Properties predicted by machine learning for real and hypothetical materials.

SnSbF5 [No. 9], S on the F site (S(F)) by ML-r2SCAN with HSE06 band edges (remark: further charges may be stable) -> charge-state transition level (+/0) referenced to the VBM 1.5 eV
Ba4PaTaO9 [P63/m], interstitial Ba by ML-HSE (remark: further charges may be stable) -> charge-state transition level (+/0) referenced to the VBM 4.4 eV
MgTi2O5 [Cmcm], interstitial H by ML-r2SCAN with HSE06 band edges (remark: further charges may be stable) -> charge-state transition level (+/0) referenced to the VBM 3.9 eV
Mn2PdS6 [No. 12], F on the S site (F(S)) by ML-HSE (remark: further charges may be stable) -> charge-state transition level (+/0) referenced to the VBM 0.5 eV
Y2O3 (yttrium oxide) [No. 62], substitutional manganese on the yttrium site by ML-HSE (remark: further charges may be stable) -> charge-state transition level (+/0) referenced to the VBM 1.4 eV
Er2HfS5 [Pnma], Ge on Er's site by ML-r2SCAN with HSE06 band edges (remark: further charges may be stable; 4f levels left out) -> charge-state transition level (+/0) referenced to the VBM 0.7 eV
Al15In5P4C12 [No. 194], vacant P site (Va(P)) by ML-HSE (remark: further charges may be stable) -> charge-state transition level (+/0) referenced to the VBM 1.1 eV
WSe3 [P3], Se on W's site by ML-r2SCAN+rVV10 with HSE06 band edges (remark: further charges may be stable) -> charge-state transition level (+/0) referenced to the VBM 0.3 eV
MgWO4 [No. 13], interstitial H (H(i)) by ML-r2SCAN with HSE06 band edges (remark: further charges may be stable) -> charge-state transition level (+/0) referenced to the VBM 4.0 eV
AgZn3InS5 [No. 1], Al on the Zn site (Al(Zn)) by ML-HSE (remark: further charges may be stable) -> charge-state transition level (+/0) referenced to the VBM 2.4 eV
Bi2Te3O12 [No. 164], interstitial Bi (Bi(i)) by ML-r2SCAN with HSE06 band edges (remark: further charges may be stable) -> charge-state transition level (+/0) referenced to the VBM 3.0 eV
Ca2SnTiO6 [Fm-3m], Cr on Sn's site by ML-HSE (remark: further charges may be stable) -> charge-state transition level (+/0) referenced to the VBM 1.1 eV
AgZnInSe3 [No. 8], N on the Se site (N(Se)) by ML-HSE (remark: further charges may be stable) -> charge-state transition level (+/0) referenced to the VBM 0.0 eV
Dy3GaSe6 [No. 114], Al on the Dy site (Al(Dy)) by ML-r2SCAN+rVV10 with HSE06 band edges (remark: further charges may be stable; 4f levels left out) -> charge-state transition level (+/0) referenced to the VBM 0.2 eV
NiGe10H28C10S6 [P2/m], H on Ni's site by ML-DD-RSH-CAM (remark: further charges may be stable) -> charge-state transition level (+/0) referenced to the VBM 1.5 eV
InTaO4 [No. 13], interstitial Ta (Ta(i)) by ML-HSE (remark: further charges may be stable) -> charge-state transition level (+/0) referenced to the VBM 4.6 eV
Sc3InS6 [R3], S on In's site by ML-r2SCAN with HSE06 band edges (remark: further charges may be stable) -> charge-state transition level (+/0) referenced to the VBM 1.0 eV
BaSnGe3O9 [No. 188], interstitial Ba (Ba(i)) by ML-r2SCAN with HSE06 band edges (remark: further charges may be stable) -> charge-state transition level (+/0) referenced to the VBM 4.4 eV
Cu2HfTe3 [C2/m], F on Te's site by ML-HSE (remark: further charges may be stable) -> charge-state transition level (+/0) referenced to the VBM 0.5 eV
Ba4In2Te2Se5 [P4/mbm], F on Te's site by ML-r2SCAN+rVV10 with HSE06 band edges (remark: further charges may be stable) -> charge-state transition level (+/0) referenced to the VBM 1.2 eV
SnO2 [No. 60], H on the O site (H(O)) by ML-HSE (remark: further charges may be stable) -> charge-state transition level (+/0) referenced to the VBM 3.1 eV
Ra3Sc4O9 [No. 166], vacant O site (Va(O)) by ML-DD-RSH-CAM (remark: further charges may be stable) -> charge-state transition level (+/0) referenced to the VBM 4.6 eV
HfS2 [No. 194], Nb on the Hf site (Nb(Hf)) by ML-r2SCAN+rVV10 with HSE06 band edges (remark: further charges may be stable) -> charge-state transition level (+/0) referenced to the VBM 1.0 eV
ZrO2 [No. 14], N on the O site (N(O)) by ML-HSE (remark: further charges may be stable) -> charge-state transition level (+/0) referenced to the VBM 1.8 eV
V2O5 [No. 12], F on the O site (F(O)) by ML-r2SCAN+rVV10 with HSE06 band edges (remark: further charges may be stable) -> charge-state transition level (+/0) referenced to the VBM 2.5 eV
HfGa2SnO6 [Pm], N on O's site by ML-r2SCAN with HSE06 band edges (remark: further charges may be stable) -> charge-state transition level (+/0) referenced to the VBM 0.5 eV
Hf7ZrO16 [No. 1], Nb on the Hf site (Nb(Hf)) by ML-HSE (remark: further charges may be stable) -> charge-state transition level (+/0) referenced to the VBM 3.7 eV
Ca2Ga4SeS7 [P4212], Ge on Ga's site by ML-r2SCAN with HSE06 band edges (remark: further charges may be stable) -> charge-state transition level (+/0) referenced to the VBM 2.0 eV
AgMg2AlTe4 [No. 121], Ag-on-Mg antisite defect (Ag(Mg)) by ML-HSE (remark: further charges may be stable) -> charge-state transition level (+/0) referenced to the VBM 0.0 eV
Ca4MgHgAs4 [No. 4], vacant As site (Va(As)) by ML-HSE (remark: further charges may be stable) -> charge-state transition level (+/0) referenced to the VBM 1.2 eV
scheelite CaWO4, interstitial W (W(i)) by ML-HSE (remark: further charges may be stable) -> charge-state transition level (+/0) referenced to the VBM 4.1 eV
Be3ZnPtO6 [No. 167], vacant O site (Va(O)) by ML-r2SCAN with HSE06 band edges (remark: further charges may be stable) -> charge-state transition level (+/0) referenced to the VBM 1.4 eV